Estimates, from a fitted model

For each compound: ML-estimated bulk modulus K [GPa]; ML-estimated melting point [K]
BiFeSe: 63 1100
Mg0.92Nb2Ni0.08O9Pb3: 105 1500
Au3Pt5: 238 1600
CaO2: 109 1700
FeSeO6H6: 39.8 590
P63/mmc C2Si3: 171 2000
I41/a EuMoO4: 86 1700
MgTa2Br0.36O5.64: 160 1900